Properties predicted by machine learning for materials that may not exist (not simulated directly)

ML-r²SCAN+rVV10 run on ordered SrSe0.5S0.5 [No. 59] finished: hydrostatic bulk modulus = 50 GPa
ML-r²SCAN+rVV10 run on Ag3InCl6 [No. 163] finished: hydrostatic bulk modulus = 32 GPa
ML-r2SCAN meta-GGA run on La2NiRu2 [No. 12] finished: hydrostatic bulk modulus = 91 GPa
ML-r2SCAN meta-GGA run on Hf5Sn3O [No. 193] finished: hydrostatic bulk modulus = 137 GPa
ML-r2SCAN meta-GGA run on La2AgRu4Al3 [No. 115] finished: hydrostatic bulk modulus = 115 GPa
ML-r2SCAN meta-GGA run on Pd3Pt2Ga2 [No. 12] finished: hydrostatic bulk modulus = 177 GPa
ML-r2SCAN meta-GGA run on CaZr3Al2 [No. 65] finished: hydrostatic bulk modulus = 74 GPa
ML-r2SCAN meta-GGA run on BaRh4Ta12 [No. 204] finished: hydrostatic bulk modulus = 191 GPa
ML-r2SCAN meta-GGA run on Cu5Ge [No. 8] finished: hydrostatic bulk modulus = 149 GPa
ML-r2SCAN meta-GGA run on TaLi2Te3 [No. 123] finished: hydrostatic bulk modulus = 38 GPa
ML-r²SCAN+U run on Ir3V(AsO4)6 [No. 146] finished: hydrostatic bulk modulus = 54 GPa
ML-r2SCAN meta-GGA run on Sc2Si2O5Se2 [No. 139] finished: hydrostatic bulk modulus = 89 GPa